Machine-learning estimates, not calculations

Al(001) on IrO2(110) (rutile structure); ML-r2SCAN+rVV10 (remark: this method has passed no lab check, and failed one on pairs that react); work of separation 3.86 J/m^2
Pnma Sr2Ge(100) on C2/c Ta2O5(111); ML-r2SCAN+rVV10; work of separation 1.38 J/m^2
W(110)/ilmenite-type MgTiO3(0001); ML-r2SCAN+rVV10 (remark: this method failed a lab check: a work of adhesion's change between two substrates); work of separation 1.37 J/m^2
L21 Co2FeAl(111) on orthorhombic PdSi(101); ML-r2SCAN+rVV10; work of separation 4.07 J/m^2
α-Ge3N4(10-10) on half-Heusler LiZnN(110); ML-r2SCAN+rVV10; work of separation 2.42 J/m^2
cubic SrPd2(100) on hexagonal LaCu2(10-11); ML-r2SCAN+rVV10; work of separation 2.34 J/m^2
NiAl(110)/monoclinic tungsten trioxide-type WO3(−101); ML-r2SCAN+rVV10 (remark: this method failed a lab check: a work of adhesion's change between two substrates); work of separation 0.96 J/m^2
α-Pt2Si(101) on orthorhombic Ti9Se2(010); ML-r2SCAN+rVV10; work of separation 2.69 J/m^2
cubic HoTe(100) on cubic AlP(100); ML-r2SCAN+rVV10 (remark: this method failed a lab check: work of separation); work of separation 1.22 J/m^2
fcc Cu(110) on tetragonal NbPd3(101); ML-r2SCAN+rVV10; work of separation 4.35 J/m^2
Pm-3m VIr3(111) on P63/mmc Ru(10-11); ML-r2SCAN+rVV10; work of separation 5.97 J/m^2
marcasite-type NiSb2(010) on orthorhombic ZnGeN2(100); ML-r2SCAN+rVV10 (remark: this method failed a lab check: work of separation); work of separation 1.45 J/m^2
β-Ta2N(10-10) on tetragonal Mo5Ge3(101); ML-r2SCAN+rVV10; work of separation 4.5 J/m^2
Pb(111) on Sn-ended CaSnO3(010) (orthorhombic perovskite structure); ML-r2SCAN+rVV10 (remark: this method failed a lab check: a work of adhesion's change between two substrates); work of separation 0.83 J/m^2
orthorhombic Pd3Te2(010) on cubic PbTiO3(100); ML-r2SCAN+rVV10 (remark: this method failed a lab check: work of separation); work of separation 1.02 J/m^2
rhombohedral MgPSe3(0001) on cubic CdF2(111); ML-r2SCAN+rVV10; work of separation 0.4 J/m^2